Compound & Theory & Remark & Conduction-band offset (second layer minus the first layer) [eV] \\
\hline
interface of In$_x$Al$_{1-x}$As (x = 0.5625) with Al$_{0.75}$Ga$_{0.25}$As$_{0.4375}$Sb$_{0.5625}$, coherently strained to (001)-oriented InP & ML-HSE06 + spin-orbit coupling & this method failed a lab check & 0.59 \\
interface of In$_{0.125}$Al$_{0.875}$As$_{0.5}$P$_{0.5}$ with AlAs$_{1-x}$P$_x$ (x = 0.875), coherently strained to (001)-oriented GaAs & ML-HSE06 + spin-orbit coupling & this method failed a lab check & -0.28 \\
interface of AlAs$_{1-x}$P$_x$ (x = 0.125) with ZnS, coherently strained to (001)-oriented GaAs & ML-HSE06 + spin-orbit coupling & this method failed a lab check & -0.05 \\
interface of Zn$_x$Cd$_{1-x}$Te (x = 0.625) with Cd$_{0.25}$Mg$_{0.75}$S$_{0.1875}$Te$_{0.8125}$, coherently strained to (001)-oriented GaSb & ML-HSE06 + spin-orbit coupling & this method failed a lab check & 0.07 \\
interface of Al$_x$Ga$_{1-x}$Sb (x = 0.1875) with InAs, coherently strained to (001)-oriented InP & ML-HSE06 + spin-orbit coupling & this method failed a lab check & -1.08 \\
interface of In$_x$Al$_{1-x}$As (x = 0.5625) with In$_{0.5625}$Al$_{0.4375}$As$_{0.4375}$P$_{0.5625}$, coherently strained to (110)-oriented GaAs$_{0.625}$P$_{0.375}$ & ML-HSE06 + spin-orbit coupling & this method failed a lab check & 0.16 \\
interface of Al$_x$Ga$_{1-x}$N (x = 0.6875) with Mg$_x$Zn$_{1-x}$O (x = 0.125), coherently strained to (10$\bar{1}$0)-oriented In$_{0.25}$Al$_{0.75}$N & ML-HSE06 + spin-orbit coupling & this method failed a lab check & -0.91 \\
ZnTe/In0.25Ga0.75As0.4375P0.5625 on GaAs(110) & ML-HSE06 + spin-orbit coupling & this method failed a lab check & -0.43 \\
interface of In$_x$Ga$_{1-x}$As (x = 0.125) with In$_x$Al$_{1-x}$As (x = 0.625), coherently strained to (001)-oriented In$_{0.125}$Ga$_{0.875}$As & ML-HSE06 + spin-orbit coupling & this method failed a lab check & 0.12 \\
interface of Si$_{1-x}$Ge$_x$ (x = 0.96875) with Si$_{0.28125}$Ge$_{0.59375}$Sn$_{0.125}$, coherently strained to (001)-oriented Si$_{0.6875}$Ge$_{0.3125}$ & ML-HSE06 + spin-orbit coupling & this method failed a lab check & -0.18 \\
interface of GaAs$_{1-x}$Sb$_x$ (x = 0.625) with Al$_x$Ga$_{1-x}$As (x = 0.375), coherently strained to (001)-oriented GaAs & ML-HSE06 + spin-orbit coupling & this method failed a lab check & 0.09 \\
interface of InAs with In$_{0.6875}$Al$_{0.3125}$As$_{0.6875}$Sb$_{0.3125}$, coherently strained to (110)-oriented InAs & ML-HSE06 + spin-orbit coupling & this method failed a lab check & 0.51 \\